Values estimated by a neural network (not calculations).

Calculations on orthorhombic CuMnSiO4 [Pnma] with ML-r2SCAN+U and HSE06 yield an electronic permittivity of 3.70.
With ML-r2SCAN+rVV10, we obtain for the orthorhombic Sr2Si(001)/cubic KHgF3(100) interface (remark: this method failed a lab check) a work of separation of 3.52 J/m².